Surrogate-model predictions

{"formula": "zincblende gallium monoarsenide", "case": "pair made of a Sn-on-Ga substitution and a Ba-on-Ga substitution", "xc": "ML-estimated HSE06", "binding energy Eb for EF at the CBM (> 0 is attractive) [eV]": 0.28}
{"formula": "rutile SnO2", "sg": "P42/mnm", "case": "Hf on Sn's site next to P on O's site", "xc": "ML-predicted HSE06", "binding energy Eb for Hf_Sn^{0} + P_O^{-} -> (Hf_Sn–P_O)^{-} (> 0 is attractive) [eV]": -0.2}
{"formula": "HfZrO4", "sg": "Pc", "case": "Be on Hf's site next to W on Hf's site, an ordered alloy", "xc": "ML-HSE06", "binding energy Eb for Be_Hf^{-} + W_Hf^{2+} -> (Be_Hf–W_Hf)^{+} (> 0 is attractive) [eV]": 0.8}
{"formula": "cubic diindium trioxide", "case": "pair made of a P-on-In substitution and a N-on-O substitution", "xc": "ML-HSE06", "binding energy Eb for N_O^{3+} + P_In^{2+} -> (N_O–P_In)^{5+} (> 0 is attractive) [eV]": 0.14}
{"formula": "wurtzite aluminium nitride", "case": "pair made of a Mo-on-Al substitution and a B-on-Al substitution", "xc": "ML-HSE06", "binding energy Eb for B_Al^{0} + Mo_Al^{-} -> (B_Al–Mo_Al)^{-} (> 0 is attractive) [eV]": 0.44}
{"formula": "diamond cubic elemental silicon", "case": "pair made of a Mn interstitial and substitutional Sb", "xc": "surrogate HSE06", "binding energy Eb for neutral pair from neutral constituents (> 0 is attractive) [eV]": 0.2}
{"formula": "3C-carborundum", "case": "pair made of a Ni interstitial and a Bi-on-C substitution", "xc": "surrogate HSE06", "binding energy Eb for Bi_C^{+} + Ni_i^{+} -> (Bi_C–Ni_i)^{2+} (> 0 is attractive) [eV]": -0.14}
{"formula": "CaF2", "sg": "Fm-3m", "case": "Ti on Ca's site next to Ti on Ca's site", "xc": "ML-estimated HSE06", "binding energy Eb for Ti_Ca^{+} + Ti_Ca^{2+} -> (Ti_Ca–Ti_Ca)^{3+} (> 0 is attractive) [eV]": -0.2}
{"formula": "rutile titanium(IV) oxide", "case": "pair made of a Ge-on-Ti substitution and a Ge-on-Ti substitution", "xc": "ML-HSE06", "binding energy Eb for neutral pair from neutral constituents (> 0 is attractive) [eV]": -0.05}
{"formula": "zincblende cadmium(II) telluride", "case": "pair made of an O interstitial and a Br-on-Te substitution", "xc": "surrogate HSE06", "binding energy Eb for EF at the VBM (> 0 is attractive) [eV]": 0.23}
{"formula": "low quartz (silicon(IV) oxide)", "case": "pair made of an Y-on-Si substitution and a C-on-Si substitution", "xc": "ML-estimated HSE06", "binding energy Eb for C_Si^{+} + Y_Si^{+} -> (C_Si–Y_Si)^{2+} (> 0 is attractive) [eV]": 0.99}
{"formula": "alpha-gallium mononitride", "case": "pair made of a Cu-on-Ga substitution and a C-on-Ga substitution", "xc": "ML-HSE06", "binding energy Eb for C_Ga^{+} + Cu_Ga^{-} -> (C_Ga–Cu_Ga)^{0} (> 0 is attractive) [eV]": 1.11}